Formula, Symmetry, System, Functional, Ionisation energy [eV]
yttrium scandium selenide Y3ScSe6, Pnnm, (010) surface, ML-DFT-r2SCAN, 5.60